Estimates, from a fitted model

compound | ML-estimated refraction index
CoBiPS5 | 2.92
Rb2Mg2Mo3O12 | 1.71
PbZr0.14Ti0.86O3 | 2.49
Zn(NH3)2I2 | 1.78
Rb2SiGeF10 | 1.36
K2SrS2O8 | 1.56
Cd(NH3)2Br2 | 1.74
Zn3Ga2Si6O18 | 1.64